Rough figures, taken from calculations and perturbed at random

The first-neighbour pair formed by Zr occupying one Al site and the C_O substitutional defect in sapphire (Al2O3) was studied in approximate HSE06 (remark: C_O–Zr_Al(-2) is lower with its parts further apart; C_O–Zr_Al(-2) has rearranged away from the named sites; the host may rearrange around C_O–Zr_Al(-2)), where its transition level above valence band (-1/-2) equals 7.27 eV. The 1NN complex of interstitial F with N at a site normally held by O in monoclinic HfO2 was studied in approximate HSE06 (remark: N_O–F_i(+2) can rearrange into a lower defect; the host may rearrange around N_O–F_i(+2); N_O–F_i(0) can rearrange into a lower defect; N_O–F_i can rearrange into a lower defect), where its ε(+2/0) above the valence band maximum equals 1.49 eV. Within approximate HSE06, a vacancy left by a missing C atom with a single P atom replacing Si as its nearest neighbour in 4H-SiC is found to have a ε(+2/+1) above the valence band maximum of 0.86 eV.